A fitted model's guesses for possibly hypothetical materials (not simulated directly):

ML-r2SCAN+rVV10 run on orthorhombic SrZnP14 (space group Pnma, No. 62) finished: mean lattice thermal conductivity with one isotope of each element at 300 K by the Boltzmann equation in r2SCAN = 2.20 W/(m K)
ML-DFT (r2SCAN) run on monoclinic LiPrScSbO6 (space group P21, No. 4), temperature: 300 finished: mean lattice thermal conductivity with one isotope of each element at 300 K by the Boltzmann equation in r2SCAN = 3.6 W/(m K)
ML-r2SCAN+rVV10 run on rhombohedral Rb2SnTe3O (space group R3, No. 146), temperature: 300 finished: mean lattice thermal conductivity with one isotope of each element at 300 K by the Boltzmann equation in r2SCAN = 0.43 W/(m K)
ML-DFT (r2SCAN) run on monoclinic Y7Sc4AlN12 (space group Pm, No. 6), at a temperature of 300 K finished: isotopically pure lattice thermal conductivity = 6.1 W/(m K)
ML-DFT (r2SCAN) run on monoclinic Fr4Cd2Hf3O10 (space group C2/c, No. 15), at a temperature of 300 K finished: isotopically pure lattice thermal conductivity = 1.39 W/(m K)
ML-DFT (r2SCAN) run on rhombohedral Pb7Mn2Si6O21 (space group R3c, No. 161), at a temperature of 300 K finished: isotopically pure lattice thermal conductivity = 0.83 W/(m K)
ML-DFT (r2SCAN) run on cubic ordered AlAs0.125P0.875 (space group F-43m, No. 216) finished: mean lattice thermal conductivity with one isotope of each element at 300 K by the Boltzmann equation in r2SCAN = 62 W/(m K)
ML-DFT (r2SCAN) run on triclinic PdRuF5 (space group P-1, No. 2), at a temperature of 300 K finished: isotopically pure lattice thermal conductivity = 4.1 W/(m K)
ML-r2SCAN+U run on monoclinic ZrVO4 (space group C2/m, No. 12), at a temperature of 300 K finished: isotopically pure lattice thermal conductivity = 6.4 W/(m K)
ML-DFT (r2SCAN) run on monoclinic LiCaNpO5 (space group C2/c, No. 15) finished: mean lattice thermal conductivity with one isotope of each element at 300 K by the Boltzmann equation in r2SCAN = 3.21 W/(m K)
ML-DFT (r2SCAN) run on orthorhombic CuInTeS (space group I212121, No. 24), at a temperature of 300 K finished: isotopically pure lattice thermal conductivity = 5.1 W/(m K)
ML-r2SCAN+rVV10 run on monoclinic LiMg2Al2PTe4 (space group C2/m, No. 12), temperature: 300 finished: mean lattice thermal conductivity with one isotope of each element at 300 K by the Boltzmann equation in r2SCAN = 3.8 W/(m K)
ML-r2SCAN+rVV10 run on trigonal OsP2O6F2 (space group P-3, No. 147), at a temperature of 300 K finished: isotopically pure lattice thermal conductivity = 4.0 W/(m K)
ML-DFT (r2SCAN) run on trigonal Cu2InAlO4 (space group P-3m1, No. 164), at a temperature of 300 K finished: isotopically pure lattice thermal conductivity = 16.1 W/(m K)
ML-DFT (r2SCAN) run on orthorhombic Ti2NbO2N3 (space group Cmcm, No. 63), temperature: 300 finished: mean lattice thermal conductivity with one isotope of each element at 300 K by the Boltzmann equation in r2SCAN = 10.3 W/(m K)
ML-DFT (r2SCAN) run on triclinic LaBi3O6 (space group P1, No. 1), at a temperature of 300 K finished: isotopically pure lattice thermal conductivity = 1.20 W/(m K)